These calculated values have been blurred a little, so none is exact

approximate HSE06 run on diamond cubic Si (space group Fd-3m), Ga at a Si site next to Se replacing a Si atom finished: fixed-charge binding energy (q = +1) = 1.62 eV
approximate HSE06 run on quartz-type GeO2, nearest-neighbour pair of the H_i defect and the H interstitial finished: transition level above valence band (+2/0) = 3.52 eV
approximate HSE06 run on tetragonal SrTiO3 (space group I4/mcm), substitutional magnesium on the titanium sublattice (remark: sensitive to the host's soft mode; the perfect host can distort, which the reference lacks; the host may rearrange around Mg_Ti(0)) finished: transition level above valence band (0/-2) = 0.54 eV
approximate HSE06 run on Al2O3 (space group C2/m), F_O–V_O pair [+1], θ-phase (remark: At the highest saddle the closed shell isn't the lowest electronic state) finished: migration enthalpy (along [0 1 0]) = 3.93 eV
approximate HSE06 run on hexagonal La2O3 (space group P-3m1), complex of an Al_La substitution and substitutional nitrogen on the oxygen sublattice finished: +4/+2 ionization level above the VBM = 1.68 eV
approximate HSE06 run on β-Si3N4, C_N-Ge_Si pair (remark: some electrons of C_N–Ge_Si(-3) may be the host's own) finished: binding energy evaluated at the conduction band's bottom = -0.82 eV
approximate HSE06 run on HfSiO4 (space group I41/amd), Ta migration by the interstitial mechanism, zircon-type, charge +2, unpaired electrons: 1 finished: kinetic barrier to long-range diffusion (along [0 0 1]) = 0.23 eV
approximate HSE06 run on 2H-MoS2 (space group P63/mmc), N_S substitutional defect and a single Re atom replacing Mo on neighbouring sites (remark: the donor level of Re_Mo is probably too deep) finished: E_B (neutral) = 1.04 eV
approximate HSE06 run on InGaZnO4 (space group P2/m), Mg at a site normally held by Zn with an empty In lattice site as its nearest neighbour, an ordered alloy (remark: the host may rearrange around Mg_Zn–v_In(0); Mg_Zn–v_In(-2) can rearrange into a lower defect; Mg_Zn–v_In can rearrange into a lower defect) finished: location of ε(0/-2) above the valence band edge = 1.25 eV
approximate HSE06 run on rutile SnO2, In on Sn's site next to Sb on Sn's site finished: transition level for +1/0 relative to the VBM = -0.06 eV
approximate HSE06 run on fluorite CaF2, Na on Ca's site next to O on F's site finished: binding energy (positive if they attract) (Fermi level at mid-gap) = -0.64 eV
approximate HSE06 run on ZrSiO4 (space group I41/amd), interstitially diffusing Mo with charge +6, zircon-type finished: migration barrier (along [0 0 1]) = 1.39 eV
approximate HSE06 run on beta-Ga2O3 (space group C2/m), Cl_O-Hf_Ga pair finished: binding energy (positive if they attract) (Cl_O(+1) + Hf_Ga(+1) → Cl_O–Hf_Ga(+2)) = -0.72 eV
approximate HSE06 run on polar orthorhombic HfO2, single Si atom replacing Hf paired with Zr at a site normally held by Hf at nearest-neighbour distance finished: binding energy (positive if they attract) (Fermi level at the host's own trapped hole's level) = 0.04 eV
approximate HSE06 run on anatase (TiO2), interstitial H beside N substituting for O finished: E_B (neutral) = 3.05 eV
approximate HSE06 run on wurtzite AlN, one Ca atom in place of a host Al atom as a nearest neighbour of the Be-on-Al substitution finished: reaction energy gain for Be_Al(-1) + Ca_Al(-1) → Be_Al–Ca_Al(-2) = -0.23 eV
approximate r2SCAN run on SiO2 (space group P3221), interstitially diffusing Br in charge state -1, α-quartz (remark: The lowest form's or the saddle's largest moves, in the smaller cell and then in HSE06, add up to over 0.8 Å, so HSE06's value is less sure) finished: migration enthalpy (along [0 0 1]) = 0.1 eV
approximate HSE06 run on HfZrO4 (space group Pc), W on the Hf sublattice adjacent to an extra H atom between lattice sites, an ordered alloy finished: ε(+1/0) referenced to the valence band edge = 3.52 eV
approximate r2SCAN run on GaN, interstitial Cu atom in the +1 charge state, wurtzite finished: hopping barrier for long-range diffusion (within the (0 0 1) plane) = 0.85 eV
approximate HSE06 run on h-BN, B_N-Mg_B pair finished: +2/+1 transition level relative to the CBM (downward) = 4 eV
approximate HSE06 run on monoclinic ZrO2, single Ti atom replacing Zr and Mg at a site normally held by Zr on neighbouring sites finished: position of the 0/-2 level above the VBM = 1.45 eV
approximate HSE06 run on 4H-SiC, complex of the F interstitial and F substituting for C at nearest-neighbour separation finished: binding energy (positive if they attract) (F_C(+2) + F_i(-1) → F_C–F_i(+1)) = 4.34 eV
approximate HSE06 run on SiGe, ordered as zinc blende (the real alloy is random), 1NN complex of H at an interstitial site with substitutional B on the Si site (remark: B_Si–H_i(0) can rearrange into a lower defect; B_Si–H_i(-2) can rearrange into a lower defect; at or just beyond a band edge in HSE06) finished: transition level above valence band (0/-2) = 0.79 eV
approximate HSE06 run on ZnTe (space group F-43m), vacant zinc site finished: transition level above valence band (0/-1) = 0.62 eV
approximate HSE06 run on diamond-cubic Ge (space group Fd-3m), nearest-neighbor pair of P at a Ge site and P at a Ge site finished: complex binding energy for total charge +1 = -0.58 eV
approximate r2SCAN run on GaSb, -2 state of the Ge_Ga-V_Ga pair, zinc-blende finished: migration barrier (in all three dimensions) = 2.18 eV
approximate r2SCAN run on TaC, Ta-site Au with an adjacent Ta vacancy, rock-salt finished: migration energy (in all three dimensions) = 4.46 eV
approximate HSE06 run on zinc-blende InP, N on P's site next to Sn on In's site finished: equilibrium binding energy at mid-gap = 0 eV
approximate r2SCAN run on rhombohedral YOF, Ru_int with charge +2 (remark: r2SCAN's barrier changed by +0.42 eV from the smaller supercell to the larger, so it may not be converged in the cell's size; In r2SCAN the search met a form with two or more host atoms on other elements' sites, 3.0 eV under the path's top; If the spin changes on the way, to 2 unpaired electrons, the barrier in r2SCAN could be as low as 4.18 eV; If the spin changes on the way, to 2 unpaired electrons, the barrier in HSE06 could be as low as 4.18 eV) finished: migration enthalpy (within the (0 0 1) plane) = 4.98 eV
approximate HSE06 run on orthorhombic Si2N2O, H interstitial paired with the P-on-Si substitution at nearest-neighbour distance (remark: P_Si–H_i(+2) is lower with its parts further apart) finished: +2/0 thermodynamic level (from VBM) = 2.78 eV
approximate HSE06 run on cuprite (Cu2O), N at an O site beside N at an O site finished: binding energy for N_O(-1) + N_O(0) → N_O–N_O(-1) = 0.06 eV
approximate HSE06 run on bixbyite In2O3, complex of substitutional zinc on the indium sublattice and zinc substituting for indium finished: binding energy (positive if they attract) (between neutral defects) = 1.61 eV